These calculated values have been blurred a little, so none is exact.

For a H–vacancy defect pair (Hᵢ–V_{Y}) in C-type Y₂O₃, approximate PBE0 gives the pairing energy for V_{Y}⁻³ + Hᵢ⁻¹ → (V_{Y}–Hᵢ)⁻⁴ (isolated defects minus complex) as about -0.72 eV.
The pairing energy for F_{O}⁺¹ + V_{O}⁰ → (F_{O}–V_{O})⁺¹ (isolated defects minus complex) for F on O's site next to a vacancy of O in wurtzite BeO (P63mc), according to approximate r2SCAN meta-GGA, is about -0.41 eV.
Method: approximate r2SCAN+rVV10 with HSE06 band edges; property: CBO (AgAlO₂ relative to LaOF); structure: an AgAlO₂(10-10)/LaOF(100) junction; value: about -3.7 eV.
For CaSi on top of Si(110), with Ga segregation (remark: this method failed its lab check), we find the approximate r2SCAN with HSE06 band edges electron Schottky barrier to be about 0.84 eV.
Evaluating the energy per unit area to separate the interface into unrelaxed slabs for the HfTe₂/HfSe₂ monolayer junction with approximate r2SCAN+rVV10 gives 0.4 J m-2.
Approximate r2SCAN meta-GGA puts the vacancy–solute binding energy (positive values indicate attraction) for vacancy-mediated Cu diffusion on the Ir sublattice in Ir at -0.1 eV.
For Mg on Ga's site next to Te on As's site in zinc-blende GaAs (F-43m), the lowest energy found at a separation of 4.7 Å relative to the nearest-neighbor pair (charge state 0) expected from approximate r2SCAN meta-GGA is 0.1 eV.
When a vacancy–vacancy defect pair (VSn–VO) in rutile SnO₂ (#136) (remark: v_O–v_Sn can rearrange into a lower defect) is treated with approximate r2SCAN meta-GGA, the (−1/−2) thermodynamic transition level above the valence band edge is 1.12 eV.
The approximate r2SCAN meta-GGA number for the work per unit area to separate the interface without relaxation of a film of Sb₃Tc on a-Al₂O₃ (remark: a learned potential made the glass) is about 0.53 J m-2.
Approximate r2SCAN (Ansatz, relaxing) | a (10-12) grain boundary in Ru with its roomy atom taken out | ΔE_seg per defect | -0.47 eV
Note on vacancy-mediated N diffusion on the C sublattice in diamond-cubic C (neutral charge state, unpaired electrons: 1): highest transition-state energy among solute hops with approximate r2SCAN meta-GGA is 4.28 eV.
At the approximate HSE06 hybrid DFT level, the substitutional impurity energy in the first atomic plane of germanium, referenced to the principal interfacial site for the GaAs/Ge(110) interface containing Br interstitials (incorporated dose: 1.46x10^14 at/cm2) (remark: another sort of site lies lower) is about -0.15 eV.
We consider the S-doped Cu Σ9(114) grain boundary (small-volume substitutional site), for which the approximate r2SCAN (Ansatz, on a learned potential's structure, coarse mesh) ΔE_seg per defect is -0.12 eV.
With exchange and correlation described by approximate HSE06 + spin-orbit coupling, the VBO (InAs₀.₆₂₅P₀.₃₇₅ relative to InAs) for the InAs₀.₆₂₅P₀.₃₇₅/InAs heterojunction, pseudomorphic on InAs(001) is 0.25 eV.
For the Co Σ19(331) GB with interstitial N at site 1 in a 2-fold supercell, approximate LDA (VASP, mesh ang: 32) gives the ΔE_seg per defect as -0.26 eV.
